Output of a DFT surrogate for possibly hypothetical materials:

K2W2S7 (P-1), neutral S vacancy by ML-HSE06 -> change of the net moment by a vacancy -0.002 μB